formula; symmetry; method; remark; highest optical phonon frequency at Γ [cm-1]
Y₂MoO₅ (yttrium molybdenum oxide); C2/m; ML-r2SCAN; without LO-TO splitting; 737
Cd₂UO₂(AsO₄)₂; C2/m; ML-r2SCAN; without LO-TO splitting; 942
NaAlO2; Pna21; ML-r2SCAN; without LO-TO splitting; 863
RbAgAu₂S₂ (rubidium silver gold sulfide); C2/m; ML-r2SCANh; without LO-TO splitting; 352
TiO(SeO₃); C2/c; ML-r2SCAN+D4; without LO-TO splitting; 896
ZnSr3; Pm-3m; ML-r2SCAN; without LO-TO splitting; 112
AgBiF4; P4/mmm; ML-r2SCAN; without LO-TO splitting; 365
RbK₂InBi₂ intermetallic; Ibam; ML-r2SCANh; without LO-TO splitting; 151
MnDy₂SeS₃; P1; ML-r2SCAN; without LO-TO splitting; 316
Np₃NbZn₄F₂₄ (neptunium niobium zinc fluoride); P1; ML-r2SCAN; without LO-TO splitting; 625
Sr₂NiO₂I₂; C2/m; ML-HSEsol; without LO-TO splitting; 604
Na₁₀SrGa₁₂ intermetallic; P4̄2₁c; ML-r2SCAN; without LO-TO splitting; 246